orthorhombic MgBe$_{7}$Se$_{8}$ (magnesium beryllium selenide) (space group #36) | ML-r2SCAN+rVV10 | G 46 GPa
(312) tetragonal CsCaTaBiSb$_{3}$ surface (space group #140) | ML-r2SCAN+rVV10 | work function 3.5 eV
tetragonal Ni-Pt-Mg compound Ni$_{9}$PtMg$_{2}$ (space group #123) | ML-r2SCAN | plasma frequency 4.6 eV
Na3GeTeSe2 (space group P21/c) | ML-r2SCAN+rVV10 | compression modulus 24 GPa